Machine-learning estimates, not calculations

surrogate HSE06 gives Hf_Al-N_i in α-alumina (space group R-3c, No. 167) a binding energy Eb for Hf_Al^0 + N_i^-1 → (Hf_Al-N_i)^-1 (isolated defects minus complex) of 1.05 eV.

ML-predicted HSE06 gives Ag_Zn-C_i in cubic zinc sulfide a binding energy Eb for Ag_Zn^-1 + C_i^0 → (Ag_Zn-C_i)^-1 (isolated defects minus complex) of 0.54 eV.